Task: estimate the ML-r2SCAN+rVV10 result for the (031) facet of orthorhombic La3SnO (space group Imm2).
Answer: surface energy 0.94 J/m2

Q: What does ML-r²SCAN give for the (0001) facet of hexagonal ReBeB (space group P63/mmc)?
A: The surface energy is 2.34 J/m2.

Q: What does ML-r²SCAN give for the (10-10) facet of hexagonal HfAuIn (space group P63mc)?
A: The surface energy is 1.58 J/m2.

Q: What does ML-r2SCAN+rVV10 give for the (011) facet of monoclinic BaAgSbSe3 (space group P21/m)?
A: The surface energy is 0.45 J/m2.

Task: estimate the ML-r2SCAN+rVV10 result for the (100) facet of tetragonal NbO(AsO4) (space group P42/mbc).
Answer: surface energy 0.88 J/m2

Q: What does ML-r²SCAN give for the (31-2) facet of monoclinic Mn2Al9Ga3Fe10 (space group C2/m)?
A: The surface energy is 1.68 J/m2.

Task: estimate the ML-r²SCAN result for the (11-20) facet of rhombohedral Zr2BeZn8Ni (space group R-3).
Answer: surface energy 1.54 J/m2

Task: estimate the ML-r²SCAN result for the (112) facet of tetragonal SnSm2ZrO7 (space group P-4m2).
Answer: surface energy 1.32 J/m2